Estimates from a network trained on simulations for known or invented materials (not first-principles results).

Calculations on BaCaAu2N2 (space group #115) with ML-r²SCAN yield a lower limit of lattice thermal conductivity of 0.59 W m-1 K-1. Calculations on CuCa4 (space group #139) with ML-r²SCAN yield a color coordinate L* of 89. Calculations on CsAgTeO4 (space group I-4) with ML-HSE06 yield an estimated energy gap including spin-orbit interaction of 2.9 eV. With ML-r2SCAN+rVV10, we obtain for a-Al–As–Se (36 at.% Al, 28 at.% As and 36 at.% Se) (remark: a learned potential made the glass) an average coordination number Z of 4. With ML-r²SCAN, we obtain for Pd2AuGe (space group #62) a D(EF) of 0.33 per eV per atom. With ML-r²SCAN, we obtain for SrPr2PtO6 (space group P-42m) (remark: 4f levels left out) an Eg (r2SCAN, no SOC) of 2.4 eV. With ML-r2SCAN+U shifted to the HSE06 gap, we obtain for FeVO4 (space group #109) an index of refraction at 589 nm of 3.3. With ML-r2SCAN+rVV10, we obtain for Nb3PS6 (space group #8) a D(EF) of 0.28 per eV per atom. Calculations on Ba2ZnSi2O7 (space group #1) (at 300 K) with ML-r²SCAN yield an anharmonic linewidth/frequency (heat-capacity-weighted, %) of 2.3. Calculations on Hg-site Te (TeHg) in HgBe3S4 (space group #31) (in the growth that favours it most) with ML-r2SCAN+rVV10 with HSE06 band edges (remark: further charges may be stable) yield an E_form at the VBM (q = 0) of 2.2 eV. Calculations on a neutral vacant Al site (VAl) in Ho2Rh5AlB2 (space group #127) (Al-rich) with ML-r²SCAN yield an unrelaxed defect formation energy of 3.5 eV. With ML-r²SCAN, we obtain for Pa8Pt (space group I4/mmm) a DOS(EF) (with SOC) of 1.7 per eV per atom.